Estimates, from a fitted model

# ML-estimated volume per atom [Å³]; ML-estimated room-temperature thermal conductivity [W/(m K)]; ML-estimated bulk modulus [GPa]; ML-estimated Debye temperature Θ_D [kelvin]; ML-estimated formation energy [eV per atom]
YCuSe2: 23 1.5 55 235 -1.4
Eu2SiTeSe4: 27 1.0 42.9 187 -1.4
CaGa1.8Al0.2P2: 21 4.5 70 386 -0.8
Rb2ZrO6: 16.6 1.4 40.2 276 -1.8
Na0.1Rb0.9NbO3: 14.4 2.2 107 395 -2.7
In2Mn3S12Si3: 22 1.4 45.6 289 -0.9
Sr2VClO4: 17.1 2.4 56 337 -3.0
TbRh3B2: 13.0 24 227 491 -0.73